Machine-learning estimates, not calculations

Within ML-estimated DFT-HSE06, a Si–Co defect pair (Si_In–Coᵢ) in CuAu-I ordered In₀.₅Ga₀.₅As (space group P4̄m2) (alloy in an ordered configuration) is found to have a complex binding energy (isolated defects minus complex) for Si_In[+] + Coᵢ[+] -> (Si_In-Coᵢ)[2+] of -0.31 eV.
Within ML-DFT-HSE06, a Se–N defect pair (Se_O–Nᵢ) in baddeleyite-type HfO₂ (remark: shallow levels aren't counted) is found to have an E_CBM - E(+/-) of 2.91 eV.
A Mn–Mo defect pair (Mn_Ga–Mo_Ga) in monoclinic Ga₂O₃ was studied in estimated DFT-HSE06, where its complex binding energy (isolated defects minus complex) for Mn_Ga[-] + Mo_Ga[+] -> (Mn_Ga-Mo_Ga)[0] equals 0.5 eV.
A Fe–F defect pair (Fe_Ge–Fᵢ) in α-quartz GeO₂ (space group P3₁21) was studied in ML-DFT-HSE06 (remark: shallow levels aren't counted), where its E(+/0) - E_VBM equals 1.21 eV.